Estimates for ideal, clean interfaces

{"compound": "PtTe (0001) [R-3m] on an AuZn (100) [Pm-3m] substrate", "method": "estimated r²SCAN+rVV10", "work of separation per unit area [J/m²]": 1.18}
{"compound": "LuPd (110) [Pm-3m] on a BaSiO3 (001) [P212121] substrate", "method": "estimated r²SCAN+rVV10", "remark": "this method failed a lab check: work of separation", "work of separation per unit area [J/m²]": 1.49}